Compound & Method & Remark & Work of separation [J/m²] \\
\hline
GdGaO$_3$(100) with a Zr$_3$Al$_3$C$_5$(0001) overlayer & ML-r2SCAN+rVV10 & this method failed a lab check & 2.33 \\
LaB$_6$(111) with a Ta$_2$C(01$\bar{1}$1) overlayer & ML-r2SCAN+rVV10 & this method failed a lab check & 2.71 \\
Fm-3m Fe3Si(110) on R-3m Cs2O(0001) & ML-r2SCAN+rVV10 & this method failed a lab check & 0.57 \\
Cu$_6$Sn$_5$(110) with a KCl(100) overlayer & ML-r2SCAN+rVV10 & this method failed a lab check & 0.37 \\
cubic C(111) with a MgAu(100) overlayer & ML-r2SCAN+rVV10 & this method failed a lab check & 3.86 \\
Fd-3m Lu2Sn2O7(110) on I4/mmm Bi2O2Se(112) & ML-r2SCAN+rVV10 & this method failed a lab check & 0.87 \\
YGe$_3$(001) with a LaTe(100) overlayer & ML-r2SCAN+rVV10 & this method failed a lab check & 1.26 \\
C2/m NbSb2(20-1) on P42/mbc PdSe(100) & ML-r2SCAN+rVV10 & this method failed a lab check & 1.39 \\